Estimated by a model fitted to DFT

Calculations on a film of rhombohedral Sb(0001) on cubic ScRh3(100) with ML-r2SCAN+rVV10 yield an interface separation energy of 2.8 J m-2.
With ML-r2SCAN+rVV10, we obtain for Pm-3m TiRu(111) on Pm-3m VTc(111) an interface separation energy of 7.1 J m-2.
With ML-r2SCAN+rVV10, we obtain for Pm-3m TiTc(110) on I41md TaAs(103) an interface separation energy of 3.7 J m-2.
Calculations on a film of hexagonal NbSe2(0001) on tetragonal MgF2(110) with ML-r2SCAN+rVV10 (remark: this method failed a lab check: work of separation) yield an interface separation energy of 0.2 J m-2.
Calculations on a film of hexagonal WN(0001) on hexagonal CuS(0001) with ML-r2SCAN+rVV10 yield an interface separation energy of 3.2 J m-2.
Calculations on I4/mcm Zr2Ni(211) on Fm-3m HfN(100) with ML-r2SCAN+rVV10 yield an interface separation energy of 2.8 J m-2.
Calculations on a film of cubic PrMg(110) on cubic LaN(100) with ML-r2SCAN+rVV10 (remark: this method failed a lab check: work of separation) yield an interface separation energy of 1.2 J m-2.
With ML-r2SCAN+rVV10, we obtain for a film of cubic Rh(111) on orthorhombic BaCu2S2(001) (remark: this method failed a lab check: work of separation) an interface separation energy of 2.7 J m-2.
Calculations on a film of cubic ScAl3(100) on cubic CrN(100) with ML-r2SCAN+rVV10 (remark: this method failed a lab check: work of separation) yield an interface separation energy of 2.5 J m-2.
With ML-r2SCAN+rVV10, we obtain for Cd(0001)/W-terminated WC(0001) (remark: this method has passed no lab check, and failed one on pairs that react) a work of interfacial separation per unit area of 2.4 J m-2.
With ML-r2SCAN+rVV10, we obtain for a film of cubic VTc(100) on tetragonal Ti5Si4(101) an interface separation energy of 5.2 J m-2.
With ML-r2SCAN+rVV10, we obtain for I4/mmm Y2BiO2(001) on Pm-3n V3Si(100) an interface separation energy of 2.6 J m-2.